The following values are all machine-learning estimates of the named functional's results, rather than calculations or measurements. Some random noise has been added.

Method: ML-predicted r2SCAN+rVV10; property: relaxed adhesion energy (work per area to split the interface, minimized over which surface keeps the impurity); structure: Ag(111) on N-terminated ε-Fe2N-structured Ta2N(11-21) with 1/2 ML of Zr between them (remark: this method has passed no lab check, and failed one on pairs that react); value: about 2.5 J/m2.
Within ML-predicted r2SCAN, the relaxed work of separation for the Co(0001)/rock salt-structured LiF(001) interface with S impurities at 4.8e14 cm⁻² (remark: not checked against measurements) comes to 0.1 J/m2.
The ML-predicted HSE06 value of the binding energy (positive if they attract) (between neutral defects) for the silicon-hydrogen pair (Si_O–H_i) in bixbyite In2O3 is 0.76 eV.
Method: ML-predicted r2SCAN; property: impurity-modified work of separation; structure: Ru(0001) bonded to C-terminated ζ-Fe2N-structured W2C(110) with 1.0e15 atoms/cm² of N in between (remark: not checked against measurements); value: 2.1 J/m2.
The short answer is that the ML-predicted r2SCAN best-site segregation energy for a single H interstitial at the plane of contact between Ta2Ni (relaxed from COD 1524530) and Si(001) (remark: an idealized interface) is -0.93 eV.
Estimated complex binding energy (neutral defects, positive means attraction) for chromium at an interstitial site neighboring a bromine-on-germanium substitution in zinc-blende Si0.5Ge0.5 (F-43m, no. 216, atomically ordered alloy) (ML-predicted HSE06): 1.8 eV.
Within ML-predicted r2SCAN, the solute segregation energy (energy with the dopant at its preferred interface site less that with it in the semiconductor) for the PdSn3/Si(110) interface with an interstitial Pd atom (remark: an idealized interface) comes to -1.66 eV.
With exchange and correlation described by ML-predicted HSE06, the interstitial trapping energy for the Ru_i defect added to a monovacancy with two Al substituted in its first shell in diamond-cubic Ge (Fd-3m) (remark: all defects neutral) is about 2.81 eV.
The ML-predicted HSE06 complex binding energy for neutral pair from neutral constituents (energy cost of separating the pair) for interstitial Pt next to interstitial Ta in zinc-blende InP (F-43m) is 1.0 eV.
According to ML-predicted r2SCAN, the segregation energy per dopant atom for Zn on the Si sublattice at the interface of Si(001) with an overlayer of Au2Ga (remark: an idealized interface) equals -1.4 eV.
For reference, the ML-predicted HSE06 stepwise interstitial binding energy for the O_i defect added to the dopant-decorated vacancy Te2V in diamond cubic Si (Fd-3m) (remark: all defects neutral) is about 2.4 eV.
For Ag(001) in contact with rhombohedral MoB2-structured MoB2(10-14) across an interface containing 7.1 atoms of Si per square nanometre (remark: not checked against measurements), we find the ML-predicted r2SCAN interfacial work of separation (both surfaces relaxed, impurity retained by the one that binds it more strongly) to be 1.62 J/m2.
Method: ML-predicted HSE06; property: interstitial detachment energy (cost of moving the added interstitial far from the cluster, all species neutral); structure: a monovacancy with four Ge substituted in its first shell in Si with F at an interstitial site attached; value: about 2.3 eV.
The segregation energy (best interface site versus semiconductor bulk, negative values favour pile-up) obtained with ML-predicted r2SCAN for Zn substituting for Si at the boundary between Si(001) and a film of Ta2C (remark: an idealized interface) is -1.86 eV.
